Output of a DFT surrogate for real and hypothetical materials (not first-principles results)

ML-r2SCAN+rVV10 gives amorphous Hf-Y-O-N (cation ratio Hf:Y = 92:8, N/(N+O) = 0.25) (remark: a learned potential made the glass) a mass density ρ_m of 9.5 g/cm³.
ML-r2SCAN gives Bi in dilute solid solution in cubic Al (aluminum) (space group Fm-3m, no. 225) a solution energy relative to the elemental solute of 1.9 eV.
ML-r2SCAN predicts that orthorhombic BeFeSi2 (space group Pbam, no. 55) has a predicted E_g of 0.0 eV.
ML-r2SCAN+rVV10 gives BaThBr6 in bilayer form (remark: this method failed a lab check) a work of adhesion of 0.37 J/m^2.
ML-r2SCAN+rVV10 gives Bi4Se3(0001) (R-3m) with a CoSi2(111) (Fm-3m) overlayer (remark: this method failed a lab check) an interfacial work of separation of 0.7 J/m^2.
ML-r2SCAN with HSE06 band edges gives a RhPb2/c-BN(110) stack (remark: this method failed a lab check) a Φ_Bn of 2.2 eV.
ML-r2SCAN+rVV10 with HSE06 band edges gives Te on Cd's site in ZnCd7Te8 (space group F-43m) (remark: further charges may be stable) a (0/+) donor level above the valence band of 0.5 eV.
ML-r2SCAN gives Mg6Co9AsP2 (space group I4mm) a G of 78 GPa.
ML-HSE06 gives tetragonal ordered Hg0.5Zn0.5Se (space group P-4m2, no. 115) a high-frequency dielectric constant of 7.8.
ML-DD-RSH-CAM predicts that a nitrogen substitutional on selenium in orthorhombic PtSeSn (space group Pca21, no. 29) (remark: further charges may be stable) has a (0/+) donor level above the valence band of 0.1 eV.
ML-r2SCAN gives RaSe (space group Pnma) a predicted E_g of 2.3 eV.
ML-r2SCAN predicts that orthorhombic AlSbO4 (aluminum antimonate) (space group C2221, no. 20) (remark: without LO-TO splitting) has a top zone-centre optical mode of 913 cm⁻¹.
ML-r2SCAN+rVV10 predicts that Pt2Si(112) (I4/mmm) with a LaB6(111) (Pm-3m) overlayer (remark: this method failed a lab check) has an interfacial work of separation of 2.2 J/m^2.
ML-r2SCAN with HSE06 band edges gives substitutional tellurium in cubic Ge (germanium) (space group Fd-3m, no. 227) (remark: further charges may be stable) a (0/+) donor level above the valence band of 0.7 eV.
ML-r2SCAN gives trigonal AlBi2Te3 (space group P-3m1, no. 164) an enthalpy of formation of -0.2 eV/atom.
ML-PBEsol+U predicts that tetragonal AlFe2O4 (space group P4122, no. 91) has a static ε_r of 14.
ML-r2SCAN+U, with HSE06's ε∞ predicts that monoclinic C4H6O2N2 (space group Pc, no. 7) has a static ε_r of 3.7.
ML-r2SCAN gives a neutral Bi vacancy in Zr3Bi (space group Pm-3n) (Bi-rich) a ΔE_f of 3.9 eV.
ML-r2SCAN and r2SCAN+rVV10 gives triclinic Br15Hg5Ra2Rb (space group P1, no. 1) a static ε_r of 11.
ML-r2SCAN+rVV10 gives the (0001) rhombohedral B2Sb2Te3 surface (space group R-3m, no. 166) a γ_surf of 0.1 J/m^2.
ML-r2SCAN and HSE06 predicts that monoclinic BiO4Se2 (space group C2/c, no. 15) has a high-frequency dielectric constant of 4.8.
ML-r2SCAN predicts that Li2SrLuMgScN4 (space group P21/m) has an enthalpy of formation of -1.2 eV/atom.
ML-HSE06 gives orthorhombic Bi4O13Ra3Ti (space group Pnma, no. 62) a predicted E_g of 0.8 eV.
ML-HSE06 gives rhombohedral AtCl2Na (space group R-3m, no. 166) a predicted E_g of 2.4 eV.